# Learned estimates of DFT results for real and hypothetical materials

orthorhombic Zr$_{2}$V$_{2}$Zn$_{2}$SiO$_{13}$ (Pmc2$_{1}$) was studied in ML-hybrid DFT (HSE06), where its optical dielectric constant equals 3.79. Within ML-DFT (r2SCAN), triclinic AgNbO$_{3}$ (P$\bar{1}$) is found to have a bulk modulus of 80 GPa.